README: all listed values are machine-learned estimates of what the stated method would give and should not be cited as calculations or measurements. Some random noise has been added.

For reference, the estimated HSE06 association energy (energy released on pairing, with all species neutral) for the nearest-neighbour pair of Cl at a site normally held by Se and an adsorbed Ta atom in monolayer MoSe2 is about 2.42 eV.
Our estimated r2SCAN estimate of the impurity-modified work of separation for Ni(111) in contact with Si3N4(0001) (β-silicon nitride structure) across an interface containing Ti impurities at 4.0e14 cm⁻² (remark: not checked against measurements) is 3.69 J/m2.
Result for the Al_i defect held at the vacancy-dopant cluster Mg3V in silicon, estimated HSE06 level, sequential binding energy (energy with which the preformed neutral cluster holds one further neutral interstitial): about 3.3 eV.
For the association energy (energy released on pairing, with all species neutral) for a complex of an interstitial Al atom and substitutional Na on the Si site at nearest-neighbour separation in SiGe, ordered as zinc blende (the real alloy is random), the estimated HSE06 value is 4.73 eV.
The table lists the estimated r2SCAN best-site segregation energy for one Li atom in an interstitial position sitting between the Hf5Ge3 film and the SiGe(001) surface (remark: an idealized interface) as about -0.91 eV.
In the case of ζ-Fe2N-type V2C(110) coated with TiN(001), with 9.2 atoms/nm² of N at the boundary (remark: not checked against measurements), the work of separation after relaxation from estimated r2SCAN is about 0.6 J/m².
The entry for Ga(010) on TaB(111) (CrB structure) with Al at 0.69 monolayer coverage trapped beneath the film (remark: not checked against measurements) records the estimated r2SCAN work of separation after relaxation as about 2.2 J/m².
For a system consisting of Yb3Si5 on Ge(001) with a substitutional Te atom at the interface (remark: an idealized interface), the estimated r2SCAN segregation energy is -2.7 eV.
[estimated r2SCAN] The segregation energy (negative when the best interface site is more stable than a site inside the semiconductor) for a single Cl interstitial sitting between the Ca film and the Si(001) surface (remark: an idealized interface) is about -7.2 eV.
As for C at a site normally held by Si at the interface of SiGe3(001) with an overlayer of amorphous ZrO1.71N0.19 (remark: an idealized interface; a learned potential made the glass), the solute segregation energy (energy with the dopant at its preferred interface site less that with it in the semiconductor) with estimated r2SCAN comes out at -0.89 eV.
The short answer is that the estimated HSE06 binding energy (energy released when two neutral defects form a neutral pair) for interstitial Ta paired with an extra Zr atom between lattice sites at nearest-neighbour distance in rhombohedral LaAlO3 is 1.8 eV.
The value we adopt for the estimated r2SCAN segregation energy (negative when the best interface site is more stable than a site inside the semiconductor) of substitutional In at the plane of contact between IrSn2 and Si(110) (remark: an idealized interface) is -2.0 eV.
Based on estimated HSE06, the neutral-state binding energy for the 1NN complex of the As-on-Sr substitution with C at a site normally held by Ti in tetragonal SrTiO3 is estimated at 1.53 eV.
Method: estimated r2SCAN; property: dopant segregation energy (positive if the dopant prefers the semiconductor interior to every interface site); structure: TiAl2 on Si(001) with the Co_i defect at the interface (remark: an idealized interface); value: -1.9 eV.
For the Ag(001)/IrO2(100) (rutile structure) stack with 11.8 atoms of B per square nanometre between the layers (remark: not checked against measurements), the work of separation expected from estimated r2SCAN is 1.3 J/m².
For the total binding energy of a vacancy whose nearest neighbours include one In and three Te in Ge (Fd-3m) (remark: all defects neutral), estimated HSE06 yields 7.38 eV.
